Properties predicted by machine learning for possibly hypothetical materials (not first-principles results):

At the ML-r2SCAN with HSE06 band edges level, Ca replacing Li in lithium rubidium molybdate [Cc] (remark: further charges may be stable) shows a (+/0) level relative to the valence band maximum of 4.9 eV. At the ML-DFT-HSE06 level, P on Sn's site in Sn3MoN4 [Pmn21] (remark: further charges may be stable) shows a (+/0) level relative to the valence band maximum of 1.1 eV.